The numbers that follow are not calculations or measurements: all are machine-learned estimates of what the specified method would give. Some random noise has been added.

We consider Al-ended Ti3AlC2(0001) (312 MAX type) coated with Ir(111), with 0.89 ML of O at the boundary (remark: this method has passed no lab check, and failed one on pairs that react), for which the estimated r²SCAN+rVV10 impurity-modified work of separation is 3.7 J m⁻².
The relaxed film-substrate work of separation obtained with estimated r2SCAN meta-GGA for Mo(110) deposited over Mn at 0.42 monolayer coverage on Y2O3(110) (bixbyite type) (remark: not checked against measurements) is 2.26 J m⁻².
Our estimated r2SCAN meta-GGA estimate of the relaxed interfacial work of separation for Cr(110) bonded to Pb-ended PbTiO3(100) (tetragonal perovskite type) with 1.0e15 H atoms per square centimetre in between (remark: not checked against measurements) is about 0.52 J m⁻².
In this work, the film-substrate work of separation (including relaxation, with the impurity remaining on the surface where it is more stable) for a layer of Os(0001) on a substrate of Al2O3(0001) (corundum structure) with N at 0.38 monolayer coverage sandwiched between them (remark: this method failed a lab check: a work of adhesion's change between two substrates) at the estimated r²SCAN+rVV10 level is 1.3 J m⁻².
Property: relaxed separation work (lower of the values for leaving the impurity on the film or on the substrate); system: Sn(100) deposited over 1.9e14 O atoms per square centimetre on PdCoO2(01-12) (delafossite type) (remark: not checked against measurements); estimated r2SCAN meta-GGA value: 1.21 J m⁻².
The relaxed separation energy per unit area that estimated r2SCAN meta-GGA assigns to Sn-ended Zr2SnC(0001) (211 MAX type) coated with Pb(001), with a sheet density of 9.5e14 Mg atoms per cm² at the boundary (remark: not checked against measurements) is about 0.99 J m⁻².
The estimated r²SCAN+rVV10 relaxed work of separation (impurity left on the energetically preferred surface) for W(110)/Pd2Si(0001) (Fe2P type) with an amount of Al equivalent to 0.45 ML between film and substrate (remark: this method has passed no lab check, and failed one on pairs that react) is 4.3 J m⁻².
The estimated r2SCAN meta-GGA result for the interfacial work of separation of In(101) deposited over B at a dose of 1.1e15 cm^-2 on RhSi(110) (FeSi type) (remark: not checked against measurements) is 1.0 J m⁻².
For the relaxed separation energy per unit area of the Ru(0001)/Ni2B(101) (CuAl2 type) stack with 3.1e14 Zr atoms per square centimetre between the layers (remark: not checked against measurements), estimated r2SCAN meta-GGA yields 3.56 J m⁻².
The predicted work of adhesion (energy per area to part the interface into relaxed surfaces, leaving the impurity where the energy is lower) for the Ag(001)/IrO2(100) (rutile type) interface after the addition of a sheet density of 4.7e14 Al atoms per cm² (remark: not checked against measurements), using estimated r2SCAN meta-GGA, is 1.3 J m⁻².
